Source of all values: a machine-learned model estimating the named method's output, not calculations or measurements. Some random noise has been added.

We consider substitutional Se on the Si site in the interfacial region of V3Pt (relaxed from COD 1538794)/Si(111) (remark: an idealized interface), for which the estimated DFT-r2SCAN segregation energy per atom (most stable interface position minus a position inside the semiconductor) is -1.4 eV.
Property: segregation energy (energy change on moving the dopant from inside the semiconductor to its most stable interface site); system: an interface between EuSi2 and SiGe(100) containing an interstitial B atom (remark: an idealized interface); estimated DFT-r2SCAN value: -3.35 eV.
Method: estimated DFT-HSE06; property: binding energy (positive if they attract) (between neutral defects); structure: a hydrogen–palladium defect pair (H_O–Pd_i) in rutile GeO2; value: 4.46 eV.
At the estimated DFT-HSE06 level, the complex binding energy (sum of the two neutral formation energies minus that of the neutral pair) for Re on the Te sublattice with the F-on-Mo substitution as its nearest neighbour in 1L-MoTe2 is 4.06 eV.
The estimated DFT-HSE06 value of the incremental binding energy (separate cluster and interstitial minus the combined complex, all neutral) for a single Pd interstitial trapped by the vacancy-dopant cluster Mg2V in diamond-cubic Ge (Fd-3m) is 2.1 eV.
Result for Ag substituting for Si adjacent to interstitial Fe (Ag_Si–Fe_i) in zircon (ZrSiO4), estimated DFT-HSE06 level, binding energy (neutral pair from neutral constituents, positive = bound): 6.13 eV.
Estimated binding energy (neutral pair from neutral constituents, > 0 is attractive) for substitutional Mg on the Si site paired with substitutional H on the Si site (MgSi–HSi) in zincblende SiGe (#216, an ordered alloy) (estimated DFT-HSE06): about 1.38 eV.
The estimated DFT-r2SCAN result for the interface segregation energy (lowest-energy interface site minus semiconductor bulk site) of P occupying one Si site at the interface of YB12 on Si(110) (remark: an idealized interface) is -0.79 eV.
For a defect pair of Ta at an interstitial site and Ta at an interstitial site in zincblende SiGe (ordered alloy), the estimated DFT-HSE06 binding energy Eb (neutral pair from neutral constituents, positive = bound) is 0.9 eV.
Method: estimated r²SCAN+rVV10; property: interfacial work of separation (both surfaces relaxed, impurity retained by the one that binds it more strongly); structure: the interface between Ru(0001) and BaO-ended BaSnO3(001) containing 7.9e14 atoms/cm² of Zr (remark: this method failed a lab check: a work of adhesion's change between two substrates); value: 2.14 J/m2.
The estimated DFT-HSE06 number for the total neutral-cluster binding energy of a vacancy decorated with three Sb and one N on adjacent substitutional sites in diamond-cubic Ge (Fd-3m, no. 227) is about 6.13 eV.
For reference, the estimated DFT-HSE06 pair binding energy (energy cost of separating the pair) for neutral pair from neutral constituents for a substitutional Co impurity at the Ge site next to a substitutional Sc impurity at the Ge site (CoGe–ScGe) in zinc-blende Si$_{0.5}$Ge$_{0.5}$ (No. 216, an ordered alloy) is about 1.0 eV.
Estimated binding energy for neutral defects (positive means attraction) for Sb on Sn's site next to W on Sn's site in rutile SnO2 (P42/mnm) (estimated DFT-HSE06): 1.7 eV.
The value we adopt for the estimated DFT-HSE06 complex binding energy (> 0 is attractive) for neutral defects of the Pd$_\text{Si}$–Cr$_\text{Si}$ center in silicon is 0.8 eV.
The table lists the estimated DFT-r2SCAN relaxed separation work (lower of the values for leaving the impurity on the film or on the substrate) for the Sb(0001)/W2C(111) interface with B impurities at 6.8e14 cm⁻² (remark: not checked against measurements) as 0.5 J/m2.
